ML estimates for possibly hypothetical materials (not simulated directly)

With ML-r²SCAN+rVV10, we obtain for Sn4As2Se in R3m, no. 160 a shear modulus of 22 GPa.
With ML-r2SCAN, we obtain for Cu3BrI2 in Imm2 a shear modulus of 14 GPa.
With ML-r²SCAN+rVV10, we obtain for CaHfN2 in R-3m a shear modulus of 147 GPa.
With ML-r²SCAN+rVV10, we obtain for Ba3Cd8Sb8P2 in P2_1, no. 4 a shear modulus of 23 GPa.